These calculated values have been blurred a little, so none is exact

4H-SiC (space group P63mc), P substituting for Si paired with the Si vacancy by approximate HSE06 (remark: P_Si–v_Si can rearrange into a lower defect; v_Si can rearrange into a lower defect) → binding energy (positive if they attract) (P_Si(+1) + v_Si(-3) → P_Si–v_Si(-2)) 1.41 eV
monoclinic ZrO2, first-neighbour pair formed by Si at a site normally held by Zr and the C_O substitutional defect by approximate HSE06 → binding energy for all-neutral constituents 1.39 eV
alpha-Al2O3 (space group R-3c), one Cl atom in place of a host O atom in the first coordination shell of C on the O sublattice by approximate HSE06 → energy released by the reaction C_O(0) + Cl_O(+1) → C_O–Cl_O(+1) 1.11 eV
anatase TiO2, vacancy left by a missing O atom and Mg occupying one Ti site side by side by approximate HSE06 (remark: Mg_Ti–v_O(+2) is lower with its parts further apart; the host may rearrange around Mg_Ti–v_O(+2)) → binding energy (positive if they attract) (Mg_Ti(0) + v_O(+2) → Mg_Ti–v_O(+2)) 0.14 eV
diamond, first-neighbour pair formed by Si on the C sublattice and one Si atom in place of a host C atom by approximate HSE06 → binding energy (positive if they attract) (between neutral defects) -3.04 eV
HfZrO4 (space group Pc), Ga substituting for Hf next to a single Ti atom replacing Hf, an ordered alloy by approximate HSE06 → energy released by the reaction Ga_Hf(-1) + Ti_Hf(0) → Ga_Hf–Ti_Hf(-1) 0.49 eV
InGaZnO4 (space group P2/m), substitutional Al on the Zn site with Mg substituting for Zn as its nearest neighbour, an ordered alloy by approximate HSE06 → binding energy with pair and constituents neutral 0.17 eV
alpha-quartz SiO2, complex of the F_O substitutional defect and the Si vacancy at nearest-neighbour separation by approximate HSE06 → pair binding energy at total charge 0 4.81 eV
polar orthorhombic HfO2, complex of N at an O site and Ta at a Hf site by approximate HSE06 (remark: some electrons of N_O–Ta_Hf(-6) may be the host's own; N_O–Ta_Hf(-6) may not be converged; some electrons of Ta_Hf(-5) may be the host's own; Ta_Hf(-5) may not be converged) → binding energy of the pair in charge state -6 -0.79 eV
wurtzite GaN, nearest-neighbor pair of an extra, interstitial N atom and P replacing a N atom by approximate HSE06 (remark: P_N–N_i(+5) has rearranged away from the named sites; P_N–N_i(+5) may not be converged; the host may rearrange around P_N–N_i(+5)) → binding energy (positive if they attract) (P_N(+1) + N_i(+3) + h⁺ → P_N–N_i(+5)) 3.51 eV
β-Si3N4, Hf on Si's site next to P on Si's site by approximate HSE06 → binding energy of the +1 complex 0.15 eV
silicon, Al on Si's site next to Zn on Si's site by approximate HSE06 → fixed-charge binding energy for Al_Si(-1) + Zn_Si(+1) → Al_Si–Zn_Si(0) 1.23 eV